Learned estimates of DFT results for possibly hypothetical materials (not first-principles results).

With ML-r²SCAN, we obtain for FeGa₃Ge₂ (Pbcn) an average linear thermal expansion coefficient at 300 K of 14.8 ×10⁻⁶ K⁻¹. Calculations on a crystalline MoTiC₂ gate electrode on ZrO₂, with 7 O/nm² at the interface with ML-r²SCAN (remark: a learned potential made the glass; this method failed a lab check) yield an effective work function (EWF) of 4.15 eV. With ML-r²SCAN, we obtain for amorphous silicon magnesium boron oxide (Si₀.₆₈Mg₀.₂₉B₀.₀₃O₁.₆₉₅) (remark: a learned potential made the glass) a DC dielectric constant of 5.43. With ML-r²SCAN, we obtain for YRuOsSi₂ (I4₁/amd) a predicted E_g of 0.00 eV. Calculations on tungsten dinitride (WN₂) (Fd3̄m) with ML-r²SCAN+rVV10 yield a compression modulus of 117 GPa. Calculations on Na₃Ba₂TaN₄ (C2/c) with ML-r²SCAN yield a m_h* of 4.3 m₀. With ML-r²SCAN and r²SCAN+rVV10, we obtain for Ca₂BeP₂ (Cmc2₁) an optical permittivity ε_opt of 7.81. Calculations on ZnSn₃Ge₅O₁₇ (I4/mmm) with ML-r²SCAN yield an average linear thermal expansion coefficient at 300 K of 5.1 ×10⁻⁶ K⁻¹. Calculations on Ag₃Te₆Os₃Rh₃Se₄ (I4mm) with ML-r²SCAN yield a free-carrier plasma frequency of 1.74 eV. With ML-r²SCAN, we obtain for BaGd₂O₄ (Fd3̄m) an optical permittivity ε_opt of 3.83. With ML-PBE0, we obtain for Ba4TiPb3Si4O20 (Pc) (remark: without LO-TO splitting) a highest-frequency Γ mode without LO–TO splitting of 1043 cm^-1. With ML-r²SCAN+rVV10 with HSE06 band edges, we obtain for single-layer Sb₂Te₃/Zn (101̄0) (remark: this method failed a lab check) an n-type Schottky barrier of -0.15 eV.